These calculated values have been blurred a little, so none is exact.

Turning to the W/BAs(110) contact (remark: this method failed a lab check: a barrier's change between two contacts on one III–V crystal; this method failed a lab check: a barrier's change between two nitrides or other such compounds on Si or Ge), the approximate r2SCAN with HSE06 band edges hole injection barrier amounts to 0.6 eV.
Estimated hole injection barrier for BaSrTi$_2$O$_6$(100) [perovskite (110)] covered by YB$_6$(110) (remark: this method failed a lab check: a barrier's change between two metals on one substrate) (approximate r2SCAN+rVV10 with HSE06 band edges): about 2.8 eV.
In approximate r2SCAN with HSE06 band edges, the hole injection barrier associated with LaPt2 on 4H-SiC(000-1) (remark: this method failed its lab check) is about 2.39 eV.
Estimated hole injection barrier for CaF$_2$(111) covered by Sn(100) (remark: this method failed a lab check: a barrier's change between two metals on one substrate) (approximate r2SCAN+rVV10 with HSE06 band edges): about 6.02 eV.
Property: hole injection barrier; system: SiO$_2$(100) [P4$_1$2$_1$2] covered by Nb$_3$Se$_4$(10$\bar{1}$0) (remark: this method failed a lab check: a barrier's change between two metals on one substrate); approximate r2SCAN+rVV10 with HSE06 band edges value: about 4.37 eV.
For reference, the approximate r2SCAN+rVV10 with HSE06 band edges hole injection barrier for P63/mmc Ti2AlN(0001) on P6322 SrTa4O11(11-20) (remark: this method failed a lab check: a barrier's change between two metals on one substrate) is 4.49 eV.
The approximate r2SCAN with HSE06 band edges functional places the hole injection barrier for the LaPd$_5$/GaSb(100) contact (remark: this method failed its lab check) at 0.40 eV.
The approximate r2SCAN+rVV10 with HSE06 band edges result for the hole injection barrier of CuSbS$_2$(001) covered by Ti(0001) (remark: this method failed a lab check: a barrier's change between two metals on one substrate) is 1.50 eV.
The hole injection barrier obtained with approximate r2SCAN with HSE06 band edges for the Rh$_2$Ge/diamond(100) contact (remark: this method failed its lab check) is 0.67 eV.
Result for the MgCu$_2$/CdZnTe$_2$(001) contact (remark: this method failed its lab check), approximate r2SCAN with HSE06 band edges level, hole injection barrier: 0.36 eV.
Checked the approximate r2SCAN+rVV10 with HSE06 band edges hole injection barrier for Mg$_2$Sn(110) covered by Ag$_3$Sn(100) (remark: this method failed a lab check: a barrier's change between two metals on one substrate) and got 0.03 eV.
If approximate r2SCAN+rVV10 with HSE06 band edges is used for PdS$_2$(001) covered by WSi$_2$(110) (remark: this method failed a lab check: a barrier's change between two metals on one substrate), the resulting hole injection barrier is 0.49 eV.
The short answer is that the approximate r2SCAN+rVV10 with HSE06 band edges hole injection barrier for Gd$_2$Ti$_2$O$_7$(110) covered by AuSn(10$\bar{1}$0) (remark: this method failed a lab check: a barrier's change between two metals on one substrate; 4f levels left out) is 3.80 eV.
We consider the Sr$_5$Ge$_3$/Ge(100) contact, for which the approximate r2SCAN with HSE06 band edges hole injection barrier is 0.78 eV.
